Output of a DFT surrogate for known or invented materials (not first-principles results)

[ML-r2SCAN+rVV10] Cs7AsTe2 (P2/m, monoclinic): estimated band gap = 0.59 eV
[ML-r2SCAN+rVV10] BiIn2Cs2Sb (Cm, monoclinic): estimated band gap = 0.12 eV